Neural-network predictions for known or invented materials:

At the ML-r2SCAN level, monoclinic Gd4TiO4Se3(20-1) (space group P2/m) shows a surface energy γ of 0.8 J m-2.